# Approximate values from a learned model for known or invented materials (not calculations)

ScZrB2N in R3m was studied in ML-r²SCAN, where its shear modulus of elasticity equals 202 GPa. crystalline VScC2 on amorphous HfO2 was studied in ML-r²SCAN (remark: a learned potential made the glass; this method failed a lab check), where its WF_eff equals 4.01 eV. Within an ML model of the study of adsorption in HSE06+D4 (starting from r²SCAN's structures), the (010) surface of Ca2Ni2Bi in Cmmm is found to have an E_ads of OH (HSE06+D4) of -1.42 eV. The N_Se defect in SnMgAg2Te2Se2 in C2, no. 5 was studied in ML-r²SCAN+rVV10 with HSE06 band edges (remark: further charges may be stable), where its E(0/-1) - E_VBM equals 0.10 eV. Al on Zn's site in Mg6Zn3Hg2S11 in P21/m (in the growth that favours it most) was studied in ML-r²SCAN with HSE06 band edges (remark: further charges may be stable), where its formation energy (EF = Eg/2) equals -0.10 eV. O migration by the vacancy mechanism in LiMoO2 in Pmmn (charge: -2, path: the easiest) was studied in ML-r²SCAN+U on a learned potential's paths, where its diffusion energy barrier equals 1.19 eV. AgNbO3 in R3c was studied in ML-r²SCAN+rVV10, where its isotropic average of the lattice thermal conductivity tensor at 300 K without isotopic disorder (phonon Boltzmann equation, r2SCAN meta-GGA) equals 2.84 W/(m K). The (201) face of Nb2V in P21/m, no. 11 was studied in ML-r²SCAN+rVV10, where its E_vac − EF equals 4.38 eV. Within ML-r²SCAN, Y9AlMg2 in Fddd, no. 70 is found to have a bulk modulus of 42.1 GPa. the Sb(0001)–LaAlO3(10−10) (rhombohedral perovskite structure) interface was studied in ML-r²SCAN+rVV10 with HSE06 band edges, where its Ec − EF at the interface equals 2.23 eV. Within ML-PBEsol+U, Ru3MnO6 in Cmmm, no. 65 (remark: without LO-TO splitting) is found to have a top zone-centre optical mode of 665 cm⁻¹. non-crystalline Ga2O3-WO3 (molar ratio 80.2:19.8) was studied in ML-r²SCAN+rVV10 (remark: a learned potential made the glass), where its formation energy equals -2.03 eV atom⁻¹. SnSb4Se5S2 in P-3m1 was studied in ML-r²SCAN+rVV10, where its effective mass (holes) equals 0.315 m_e. Bi2CoO4 in P42/m, no. 84 (temp. 300 K) was studied in ML-r²SCAN+U, where its κL (isotopically pure) equals 2.59 W/(m K). The neutral V_Se defect in Al3Sc8AsSe2 in C2, no. 5 (μ_Se at the Se-rich limit) was studied in ML-r²SCAN, where its formation enthalpy equals 4.45 eV. Within ML-r²SCAN, the (11-20) face of CsGeS2 in R-3m, no. 166 (from the bulk band edges) is found to have an IP of 4.43 eV.